La₄N₂Te₃ (space group C2/c, no. 15), V_Te center, growth conditions most conducive to defect formation
functional: ML-r2SCAN+rVV10 with HSE06 band edges
remark: further charges may be stable
defect formation enthalpy with the Fermi energy at midgap: -0.46 eV